| Formula | Space group | Case | Method | Remark | Result |
|---|---|---|---|---|---|
| Mg₂O₁₆Se₃Te₃Zn₂ | C2/c | - | ML-r2SCAN meta-GGA | - | r2SCAN high-frequency relative permittivity 3.66 |
| LiBSe2 | Cm | - | ML-r²SCAN+rVV10 | - | formation energy from the elements -0.58 eV/atom |
| Ba-doped B₂O₃ glass (22 cation % Ba) | - | - | ML-r²SCAN with HSE06's shift | a learned potential made the glass; this method failed a lab check | estimated Tauc gap energy ET 6.71 eV |
| Ba₂Mn₄O₁₁Sc₂ | Cmmm | - | ML-r²SCAN+U | without LO-TO splitting | highest phonon wavenumber at q = 0 (without LO–TO splitting) 699 cm-1 |
| 1L PbI₂/Ni (100) | - | - | ML-r²SCAN+rVV10 | - | ideal work of separation (unrelaxed) 1.82 J/m2 |
| N₄Sc₃Zr | Cmmm | - | ML-DFT (PBEsol) | - | room-temperature resistivity 10.1 micro-ohm cm |
| CsGeI₃ (112̄0) (R3m) deposited on SiS₂ (110) (Ibam), lattice match 2 | - | - | ML-r²SCAN+rVV10 | this method failed a lab check | work per unit area to separate the interface into two free surfaces 0.12 J/m2 |
| Ti₈C₅ (0001) (R3̄m) on a BiVO₄ (010) (Pbcn) substrate | - | - | ML-r²SCAN+rVV10 with HSE06 band edges | this method failed a lab check | n-SBH 0.37 eV |
| N₁₂SSb₆Zn₄ | I4̄3m | Nᵢ center | ML-r²SCAN with HSE06 band edges | further charges may be stable | E(1+/0) - E_VBM 1.40 eV |
| Cs₁₈O₁₇Ti₄ | P1̄ | (1 0 2) surface | ML-r²SCAN+rVV10 | - | surface energy per unit area 0.32 J/m2 |
| Cu₁₂Mo₃Pb₂Po₄ | P3 | - | ML-r2SCAN meta-GGA | - | formation energy from the elements 0.08 eV/atom |
| amorphous B2Si2O7 on monolayer WS2 | - | - | ML-r²SCAN with hybrid band edges | a learned potential made the glass; this method failed a lab check | conduction band step from WS₂ to B₂Si₂O₇ 3.23 eV |
| β-AlGaO3/β-Al1.5In0.25Ga0.25O3 on β-Al1.5Ga0.5O3(−201) | - | - | an ML model of a dielectric-dependent hybrid + spin-orbit coupling | this method failed a lab check | conduction band step from β-AlGaO₃ to β-Al₁.₅In₀.₂₅Ga₀.₂₅O₃ 0.08 eV |
| NaZnAlN2 | P21/c | (10-2) surface | ML-r2SCAN meta-GGA | - | surface energy per unit area 1.10 J/m2 |
| 1L GaTe/Ta (111) | - | - | ML-r²SCAN+rVV10 | - | ideal work of separation (unrelaxed) 4.33 J/m2 |
| Pt₁₀Th₁₁ | I4/mmm | (1 0 3) surface | ML-r2SCAN meta-GGA | - | surface energy per unit area 1.26 J/m2 |